ML-r2SCAN+rVV10 predicts that Bi2Sr2O2Se3(40-1) surface (C2/m) has an estimated Eg(surface) of 1.55 eV.

ML-r2SCAN meta-GGA gives Ni2PN3(010) surface (Cmc21) an estimated Eg(surface) of 0.45 eV.

ML-r2SCAN+rVV10 predicts that As2S3(110) surface (Fd-3m) has an estimated Eg(surface) of 1.93 eV.

ML-r2SCAN meta-GGA predicts that Si3WN6(110) surface (Cmc21) has an estimated Eg(surface) of 2.24 eV.

ML-r2SCAN meta-GGA gives ordered Mg0.25Cd0.25Zn0.5P(102) surface (P21) an estimated Eg(surface) of 0.73 eV.

ML-r2SCAN+rVV10 predicts that K4OCl2(110) surface (I4/mmm) has an estimated Eg(surface) of 1.43 eV.

ML-r2SCAN meta-GGA predicts that the (100) surface of BaMgSi (Pnma) has an estimated Eg(surface) of 0.20 eV.

ML-r2SCAN meta-GGA gives a (110)-oriented surface of titanium platinum bismuth telluride (Ti3Pt4Bi2Te2) (I-42m) an estimated Eg(surface) of 0.18 eV.

ML-r2SCAN+U gives a (011)-oriented surface of iron aluminum oxide (FeAl2O4) (P-1) an estimated Eg(surface) of 2.44 eV.

ML-r2SCAN meta-GGA predicts that Ga6Cs4C9S18(100) surface (Imma) has an estimated Eg(surface) of 2.39 eV.

ML-r2SCAN+U+rVV10 gives B4H12N2O10P2V2(010) surface (P21/c) an estimated Eg(surface) of 2.24 eV.

ML-r2SCAN+rVV10 predicts that a (010)-oriented surface of silver gold sulfide (AgAuS3) (P21/c) has an estimated Eg(surface) of 1.14 eV.

ML-r2SCAN meta-GGA gives the (151) surface of CuInHfS3 (Cmcm) an estimated Eg(surface) of 0.76 eV.

ML-r2SCAN+rVV10 gives SnAg2TeS2(100) surface (Cmc21) an estimated Eg(surface) of 0.54 eV.

ML-r2SCAN+U predicts that a (0001)-oriented surface of copper aluminum oxide (CuAl3O5) (P-3m1) has an estimated Eg(surface) of 1.62 eV.

ML-r2SCAN meta-GGA predicts that V3Na5Ba3H2O14(100) surface (Cmcm) has an estimated Eg(surface) of 3.70 eV.

ML-r2SCAN+rVV10 predicts that ordered Mg0.5Hg0.25Zn0.25S(010) surface (Pc) has an estimated Eg(surface) of 2.33 eV.

ML-r2SCAN meta-GGA gives a (001)-oriented surface of thallium niobium oxide (TlNbO4) (P-1) an estimated Eg(surface) of 2.26 eV.

ML-r2SCAN meta-GGA gives the (0001) surface of Zn2Zr7O16 (R-3) an estimated Eg(surface) of 4.22 eV.

ML-r2SCAN+U predicts that the (10-11) surface of CdCO3 (R-3c) has an estimated Eg(surface) of 3.08 eV.

ML-r2SCAN+rVV10 gives SrBa2GeSe4(11-2) surface (P2/m) an estimated Eg(surface) of 2.09 eV.

ML-r2SCAN meta-GGA gives a (001)-oriented surface of praseodymium aluminum oxide (PrAlO3) (Pnma) (remark: 4f levels left out) an estimated Eg(surface) of 4.12 eV.

ML-r2SCAN meta-GGA predicts that the (110) surface of Al4In2Si14Ge7C21N6 (Pmn21) has an estimated Eg(surface) of 0.52 eV.

ML-r2SCAN+rVV10 predicts that a (010)-oriented surface of yttrium chromium sulfide (Y2Cr3S12) (P-1) has an estimated Eg(surface) of 0.62 eV.